CoS4N2H4Cl2 in Cmmm by ML-r²SCAN+rVV10 => energy distance to the next-lowest conduction band with the same spin orientation 0.05 eV
SnFeAlO4 in Imma by ML-r²SCAN+U => energy distance to the next-lowest conduction band with the same spin orientation 0.03 eV
KTlMo2O8 in P-3 by ML-r²SCAN+U => energy distance to the next-lowest conduction band with the same spin orientation 0.74 eV
VTi2O6 in P42/mnm by ML-r2SCAN => energy distance to the next-lowest conduction band with the same spin orientation 0.00 eV
Ba3CaZn2Cr2FeF21 in Imm2 by ML-r²SCAN+U => energy distance to the next-lowest conduction band with the same spin orientation 0.01 eV
Na2CuScF7 in C2/c by ML-r2SCAN => energy distance to the next-lowest conduction band with the same spin orientation 0.02 eV
Mg2Fe(PO4)2 in P-1 by ML-r²SCAN+U => energy distance to the next-lowest conduction band with the same spin orientation 0.10 eV
CaMn3(P2O7)2 in P21/c by ML-r²SCAN+U => energy distance to the next-lowest conduction band with the same spin orientation 0.54 eV
ordered Cs0.5K0.5FeBr2Cl2 in P-1 by ML-r²SCAN+U+rVV10 => energy distance to the next-lowest conduction band with the same spin orientation 0.01 eV
NiMn(AsO4)2 in R3 by ML-r²SCAN+U => energy distance to the next-lowest conduction band with the same spin orientation 0.07 eV
Zn2NpCrO6 in P21/c by ML-r²SCAN+U => energy distance to the next-lowest conduction band with the same spin orientation 0.03 eV
CuVO3F in P-1 by ML-r²SCAN+U => energy distance to the next-lowest conduction band with the same spin orientation 0.04 eV
Rb2BaGd2Pu2Te2O14 in P-1 by ML-r2SCAN => energy distance to the next-lowest conduction band with the same spin orientation 0.04 eV
SrFe3MoP2O13 in Fm-3m by ML-r²SCAN+U => energy distance to the next-lowest conduction band with the same spin orientation 0.02 eV
Cs2Sc2NpS6 in C2/m by ML-r²SCAN+rVV10 => energy distance to the next-lowest conduction band with the same spin orientation 0.03 eV
MnGeF4 in P21/c by ML-r²SCAN+U+rVV10 => energy distance to the next-lowest conduction band with the same spin orientation 0.23 eV
Ba2PoUO6 in Fm-3m by ML-r2SCAN => energy distance to the next-lowest conduction band with the same spin orientation 0.01 eV
NiAl16Hf7O40 in P1 by ML-r2SCAN => energy distance to the next-lowest conduction band with the same spin orientation 0.17 eV
Dy3NbV25Si2O42 in P-1 by ML-r²SCAN+U => energy distance to the next-lowest conduction band with the same spin orientation 0.03 eV
NaNiAlF6 in Immm by ML-r²SCAN+U => energy distance to the next-lowest conduction band with the same spin orientation 0.02 eV
BaScReO6 in P312 by ML-r²SCAN+U => energy distance to the next-lowest conduction band with the same spin orientation 0.23 eV
BaLiIrO6 in P312 by ML-r2SCAN => energy distance to the next-lowest conduction band with the same spin orientation 0.16 eV
CrTa16Mo7O48 in Cm by ML-r²SCAN+U => energy distance to the next-lowest conduction band with the same spin orientation 0.09 eV
Na3NpF8 in I4/mmm by ML-r2SCAN => energy distance to the next-lowest conduction band with the same spin orientation 0.03 eV
BaPuV2O8 in C2/m by ML-r2SCAN => energy distance to the next-lowest conduction band with the same spin orientation 0.19 eV
johannsenite (CaMnSi2O6) by ML-r²SCAN+U => energy distance to the next-lowest conduction band with the same spin orientation 1.13 eV
K3U2O5F2 in Cmcm by ML-r²SCAN+U => energy distance to the next-lowest conduction band with the same spin orientation 0.02 eV
V10Cd2Ni15O42 in P1 by ML-r2SCAN => energy distance to the next-lowest conduction band with the same spin orientation 0.01 eV
CaNpVO6 in P312 by ML-r2SCAN => energy distance to the next-lowest conduction band with the same spin orientation 0.06 eV
Pb2CuO2Br2 in I4/mmm by ML-r²SCAN+rVV10 => energy distance to the next-lowest conduction band with the same spin orientation 2.69 eV
MnAsO3 in P-1 by ML-r²SCAN+U => energy distance to the next-lowest conduction band with the same spin orientation 0.33 eV
Rb2LaNpO6 in Fm-3m by ML-r2SCAN => energy distance to the next-lowest conduction band with the same spin orientation 0.43 eV